Learned estimates of DFT results for known or invented materials (not calculations).

Mn4Co3Ru (Pmmm) was studied in ML-r²SCAN, where its free-carrier plasma frequency equals 3.64 eV. KSr3Al15Fe3Ag3Pt3 (P3m1) was studied in ML-r²SCAN, where its free-carrier plasma frequency equals 2.94 eV. MnFe2Co3 (Cmmm) was studied in ML-r²SCAN, where its free-carrier plasma frequency equals 5.23 eV. Zr3Al5Ag10Ir3Au4 (Cm) was studied in ML-r²SCAN, where its free-carrier plasma frequency equals 3.33 eV. Within ML-r2SCAN+rVV10, La3In2Se6 (R-3m) is found to have a free-carrier plasma frequency of 1.61 eV. Within ML-r²SCAN, FeRhSi (P4/mmm) is found to have a free-carrier plasma frequency of 3.84 eV. Within ML-r²SCAN, LaPt4Au (F-43m) is found to have a free-carrier plasma frequency of 4.29 eV. SrRh6SiAs3 (P-6m2) was studied in ML-r²SCAN, where its free-carrier plasma frequency equals 3.06 eV.